{"compound": "copper diselenide (CuSe2)", "space_group": "P4/nmm", "method": "ML-r²SCAN", "phonon free energy at 600 K [meV per atom]": -193}
{"compound": "Al3 Be2 Fe1 O8", "space_group": "R-3m", "method": "ML-r²SCAN+U", "phonon free energy at 600 K [meV per atom]": 28}
{"compound": "Cs2 F2 O5 P2", "space_group": "C2/c", "method": "ML-r²SCAN", "phonon free energy at 600 K [meV per atom]": -85}
{"compound": "La1 Na1 Se3 Sr1", "space_group": "C222", "method": "ML-r²SCAN+rVV10", "phonon free energy at 600 K [meV per atom]": -199}